Surrogate-model predictions

1. monoclinic HfO2 [P21/c], Nb on Hf's site next to O on Hf's site: ML-HSE06 (remark: shallow levels aren't counted) ε(5-/4-) − Ev 5.24 eV
2. corundum (aluminum(III) oxide), Mn incorporated on the Al sublattice complexed with Cl incorporated on the O sublattice: estimated HSE06 (remark: shallow levels aren't counted) ε(-/0) − Ev 6.83 eV
3. wurtzite beryllium monoxide, Na interstitial defect complexed with As incorporated on the Be sublattice: estimated HSE06 (remark: shallow levels aren't counted) ε(4-/2-) − Ev 9.37 eV
4. C [Fd-3m], Br on C's site next to Mo on C's site: estimated HSE06 (remark: shallow levels aren't counted) ε(2-/-) − Ev 5.1 eV
5. ordered Hf0.5Zr0.5O2 [Pc, #7], K incorporated on the Hf sublattice complexed with B incorporated on the Zr sublattice, ordered arrangement of the alloy atoms: ML-HSE06 (remark: shallow levels aren't counted) ε(4-/2-) − Ev 2.27 eV
6. 4H-SiC [P63mc], Pt on C's site next to S on C's site: estimated HSE06 (remark: shallow levels aren't counted) ε(+/2+) − Ev 1.54 eV
7. elemental silicon, N interstitial defect complexed with a substitutional In impurity: ML-estimated HSE06 (remark: shallow levels aren't counted) ε(-/0) − Ev 1.12 eV
8. monoclinic gallium sesquioxide, C interstitial defect complexed with Sn incorporated on the Ga sublattice: surrogate HSE06 (remark: shallow levels aren't counted) ε(+/2+) − Ev 2.82 eV
9. bixbyite diindium trioxide [Ia-3, #206], H interstitial defect complexed with As incorporated on the In sublattice: ML-estimated HSE06 (remark: shallow levels aren't counted) ε(+/3+) − Ev 1.78 eV
10. zinc-blende ZnSe [F-43m], Zr on Zn's site next to a vacancy of Se: ML-HSE06 (remark: shallow levels aren't counted) ε(0/2+) − Ev 1.47 eV
11. zinc-blende AlAs [F-43m], Mo on Al's site next to interstitial Cr: estimated HSE06 (remark: shallow levels aren't counted) ε(+/2+) − Ev 0.49 eV
12. zinc monoxide, F interstitial defect complexed with Cl incorporated on the O sublattice: ML-HSE06 (remark: shallow levels aren't counted) ε(0/+) − Ev 0.07 eV
13. cubic scandium sesquioxide [Ia-3, #206], Se incorporated on the O sublattice complexed with Cd incorporated on the Sc sublattice: surrogate HSE06 (remark: shallow levels aren't counted) ε(+/3+) − Ev 1.16 eV
14. wurtzite GaN [P63mc], Na on Ga's site next to Sr on Ga's site: surrogate HSE06 (remark: shallow levels aren't counted) ε(2-/-) − Ev 1.22 eV
15. monoclinic zirconium(IV) oxide, H interstitial defect complexed with Mo incorporated on the Zr sublattice: estimated HSE06 (remark: shallow levels aren't counted) ε(3-/2-) − Ev 5.21 eV
16. aluminium nitride, K incorporated on the Al sublattice complexed with Hf incorporated on the Al sublattice: ML-predicted HSE06 (remark: shallow levels aren't counted) ε(0/+) − Ev 1.27 eV
17. β-trisilicon tetranitride, O interstitial defect complexed with Fe incorporated on the Si sublattice: ML-predicted HSE06 (remark: shallow levels aren't counted) ε(2-/-) − Ev 2.83 eV
18. romarchite (tin(II) oxide), P incorporated on the Sn sublattice complexed with Ga incorporated on the Sn sublattice: surrogate HSE06 (remark: shallow levels aren't counted) ε(+/2+) − Ev 0.01 eV
19. rutile TiO2 [P42/mnm], Ni on Ti's site next to Sc on Ti's site: ML-predicted HSE06 (remark: shallow levels aren't counted) ε(3-/-) − Ev 1.06 eV
20. rhombohedral LaAlO3 [R-3c], Ag on Al's site next to F on O's site: estimated HSE06 (remark: shallow levels aren't counted) ε(+/2+) − Ev 0.16 eV
21. 2H-moly disulfide, Mo vacancy complexed with Si incorporated on the Mo sublattice: estimated HSE06 (remark: shallow levels aren't counted) ε(-/0) − Ev 0.21 eV
22. CaF2 [Fm-3m], As on F's site next to In on Ca's site: ML-estimated HSE06 (remark: shallow levels aren't counted) ε(4+/5+) − Ev 1.97 eV
23. zirconium(IV) silicate [I41/amd, #141], Zr vacancy complexed with Sn incorporated on the Zr sublattice: ML-HSE06 (remark: shallow levels aren't counted) ε(2-/0) − Ev 1.59 eV
24. zinc-blende GaAs [F-43m], Zn on Ga's site next to interstitial F: ML-HSE06 (remark: shallow levels aren't counted) ε(2-/0) − Ev 0.61 eV
25. hexagonal lanthanum sesquioxide, Ti incorporated on the La sublattice complexed with N incorporated on the O sublattice: surrogate HSE06 (remark: shallow levels aren't counted) ε(0/2+) − Ev 2.12 eV
26. alpha-quartz SiO2 [P3221], As on Si's site next to Na on Si's site: surrogate HSE06 (remark: shallow levels aren't counted) ε(4-/2-) − Ev 6.74 eV
27. alpha-quartz germanium(IV) oxide [P3121, #152], C incorporated on the O sublattice complexed with Al incorporated on the Ge sublattice: ML-predicted HSE06 (remark: shallow levels aren't counted) ε(+/2+) − Ev 1.91 eV
28. HfSiO4 [I41/amd], C on Si's site next to F on O's site: ML-predicted HSE06 (remark: shallow levels aren't counted) ε(3-/-) − Ev 6.46 eV
29. cadmium(II) telluride, O interstitial defect complexed with Ag incorporated on the Cd sublattice: ML-predicted HSE06 (remark: shallow levels aren't counted) ε(0/+) − Ev 0.04 eV
30. indium monophosphide, Sn incorporated on the In sublattice complexed with Ga incorporated on the P sublattice: surrogate HSE06 (remark: shallow levels aren't counted) ε(+/2+) − Ev 0.14 eV
31. gallium monophosphide, Ti incorporated on the Ga sublattice complexed with O incorporated on the P sublattice: estimated HSE06 (remark: shallow levels aren't counted) ε(2-/-) − Ev 2.23 eV